Crystal, Space group, Case, Theory, Remark, Result
ThCrSb3(110) surface, "Pbcm, No. 57", -, an ML model of the study of adsorption in HSE06+D4 (starting from r²SCAN's structures), -, ΔE_ads of O (HSE06-D4) -1.55 eV
BeCu3O2, I4/mmm, -, ML-r²SCAN+U, -, bulk modulus K 134 GPa
Zr2Pd on O-terminated diamond(110), -, -, ML-r²SCAN with HSE06 band edges, this method failed a lab check, electron barrier height 3.18 eV
Ba8Mn8O23(100) surface, "Amm2, No. 38", -, ML-r²SCAN+U, -, surface energy γ 0.89 J/m^2
In0.3125Al0.6875P/InAs0.625P0.375 on GaAs(001), -, -, ML-HSE06 with spin–orbit coupling, this method failed a lab check, E_c(InAs0.625P0.375) - E_c(In0.3125Al0.6875P) -0.45 eV
CaNi3Al2, "P6/mmm, No. 191", -, ML-r²SCAN, -, electron-phonon resistivity at 300 K 9.5 μΩ·cm
CuYSe2, "I-42d, No. 122", -, ML-r²SCAN, -, bulk modulus K 56 GPa
Ge2OsF8, C2/m, "(010) surface, from the bulk band edges", ML-HSE06, -, ionization potential 7.55 eV
film of hexagonal Mg(0001) on monoclinic As2Te3(100), -, -, ML-r²SCAN+rVV10 with HSE06 band edges, this method failed a lab check, electron barrier height 0.13 eV
Mg2BiN, R-3m, -, "ML-r²SCAN, quasi-harmonic to first order", -, average linear CTE at room temperature (r2SCAN) 14.7 ppm/°C
Na in Al at 800 K, -, -, ML-r²SCAN, -, grain boundary segregation free energy -0.76 eV
Ti2Pd/SiGe(100) Schottky contact, -, -, ML-r²SCAN with HSE06 band edges, this method failed a lab check, electron barrier height 0.51 eV
Mn, Im-3m, dilute Cr solute, ML-r²SCAN, -, E_sol relative to the pure solute element -0.11 eV
amorphous Hf0.78Nb0.22O2.11, -, -, ML-r²SCAN+rVV10, a learned potential made the glass, density (d) 8.31 g cm⁻³
ScVWO7, "P213, No. 198", -, ML-HSE06, -, estimated band gap 4.73 eV
Al2O3 covered by Sb3Nb, -, -, ML-r²SCAN, a learned potential made the glass; this method failed a lab check, effective metal work function 4.70 eV